Machine-learning estimates, not calculations

Calculations on one Al atom in place of a host B atom in the first coordination shell of substitutional Ta on the B site in cubic BAs with surrogate HSE06 yield a binding energy for E_F pinned at mid-gap of 0.08 eV.
With estimated HSE06, we obtain for substitutional Fe on the Ge sublattice paired with Sb in place of one Ge atom in zinc-blende SiGe (space group F-43m) (an ordered alloy) a binding energy associated with Fe_Ge(0) + Sb_Ge(+1) → Fe_Ge–Sb_Ge(+1) of 0.13 eV.
Calculations on a complex of the Li interstitial and the vanadium interstitial in 4H-SiC (space group P63mc, No. 186) with estimated HSE06 yield a binding energy Eb for Li_i• + vanadium_i′ -> (Li_i–vanadium_i)× (isolated defects minus complex) of 1.52 eV.
Calculations on the Co_i defect immediately neighbouring substitutional Y on the Al site in α-Al2O3 (space group R-3c) with estimated HSE06 yield a complex binding energy, Y_Al(0) + Co_i(-1) + e⁻ → Y_Al–Co_i(-2) of 0.67 eV.
With ML-HSE06, we obtain for the Te_O-W_Hf pair in polar orthorhombic HfO2 a binding energy (positive if they attract) (Te_O(+4) + W_Hf(+2) → Te_O–W_Hf(+6)) of -0.69 eV.
Calculations on substitutional F on the O site in the first coordination shell of a single C atom replacing Sr in tetragonal SrTiO3 (space group I4/mcm) with ML-HSE06 yield a binding energy (positive if they attract) (C_Sr(+3) + F_O(+1) → C_Sr–F_O(+4)) of 0.17 eV.
Calculations on Y on the In sublattice directly beside a single Sb atom replacing In in In0.5Ga0.5As, with In and Ga in alternate (001) planes (the real alloy is mostly random) with ML-HSE06 yield an equilibrium binding energy at mid-gap of -0.01 eV.
With surrogate HSE06, we obtain for a vacancy left by a missing Si atom next to Zn occupying one Si site in ZrSiO4 (space group I41/amd) a binding energy (positive if they attract) (Zn_Si(-1) + v_Si(0) → Zn_Si–v_Si(-1)) of 0.92 eV.
Calculations on the Hf_Ga-Cl_i complex in beta-Ga2O3 with ML-predicted HSE06 yield a binding energy of the complex formed via Hf_Ga(+1) + Cl_i(+1) → Hf_Ga–Cl_i(+2) of -0.22 eV.
With ML-HSE06, we obtain for the nearest-neighbour configuration of one Li atom in place of a host Si atom and the Li_i defect in α-quartz SiO2 a binding energy (positive if they attract) (Li_Si(+1) + Li_i(+1) → Li_Si–Li_i(+2)) of 0.15 eV.
With ML-estimated HSE06, we obtain for the nearest-neighbour pair of a single O vacancy and a single As atom replacing O in wurtzite BeO (space group P63mc) a fixed-charge binding energy for As_O(0) + v_O(+2) → As_O–v_O(+2) of 1.33 eV.
Calculations on the Mn_Zn-Ti_Ga complex in crystalline InGaZnO4, with Ga and Zn ordered in rows with ML-HSE06 yield a charge-conserving binding energy for Mn_Zn(0) + Ti_Ga(+1) → Mn_Zn–Ti_Ga(+1) of 0.05 eV.